Surrogate-model predictions for materials that may not exist

## Mg4O5Sr (Cmcm), carriers: electrons
ML-HSE06 with spin-orbit coupling where it matters, over all directions results
me*: 0.4 m₀

## amorphous aluminum silicon oxynitride (Al0.52Si0.48O1.001N0.493)
ML-DFT (r2SCAN) results
remark: a learned potential made the glass
formation energy per atom: -2.3 eV/atom

## InNbO6Sr2 (P63/mmc)
ML-DFT (r2SCAN) results
ε(0): 38

## MgSc2Se4 (Fd-3m), neutral Sc vacancy, Sc-rich conditions
ML-r2SCAN+rVV10 results
E_f: 8.2 eV

## Ga3PdZr2 (Cm)
ML-DFT (r2SCAN) results
ωp: 3.3 eV

## As6Be4Ge3Sb2Si (Pmma)
ML-DFT (r2SCAN) results
ωp: 1.4 eV

## H10In2LiNaRh2 (P-1)
ML-DFT (r2SCAN) results
estimated energy gap: 0.4 eV

## AgLi5Se3 (C2/c), (001) face
ML-DFT (r2SCAN) results
ionization energy: 4.6 eV

## C15H22N2 (P21)
ML-r2SCAN+rVV10 results
remark: without LO-TO splitting
highest optical phonon frequency at Γ: 3257 cm⁻¹

## Pd(001) on Y2SiO5(001) (X2 oxyorthosilicate structure)
ML-r2SCAN+rVV10 with HSE06 band edges results
electron injection barrier: 3.9 eV

## Ge2LaNiZn (P4/nmm), (001) face
an ML model of the study of adsorption in HSE06+D4 (starting from r2SCAN's structures) results
E_ads(H) from HSE06+D4: -0.5 eV

## antifluorite Ir2P(110) with an orthorhombic Ru4Si3(001) overlayer
ML-r2SCAN+rVV10 results
remark: this method failed a lab check
interface separation energy: 4.1 J/m2